Estimates, from a fitted model

Columns: ML-estimated static dielectric constant; ML-estimated highest optical mode frequency [cm⁻¹]; ML-estimated Debye temperature [K]; ML-estimated ion-clamped dielectric constant
RbSrCl3, 6.6 225 197 2.45
NaNd2NbO6, 22.7 730 404 4.21
R-3m KScSe2, 13.1 266 277 5.7
NaH2BrO, 6.7 2400 257 2.53
SrPrGaS4, 13.3 388 273 5.5
RbMgVO4, 7.0 931 355 2.89
NdScTe3, 21.8 214 210 11.4
NiO3Sn, 10.7 672 507 4.11